Rough figures, taken from calculations and perturbed at random

compound & case & method & binding energy (positive if they attract) (Ba_Hf(-2) + S_O(+2) → Ba_Hf–S_O(0)) [eV] \\
\hline
monoclinic HfO$_2$ & barium atom occupying a hafnium lattice site adjacent to a sulfur atom occupying an oxygen lattice site (BaHf–SO) & approximate hybrid DFT (HSE06) & 2.42 \\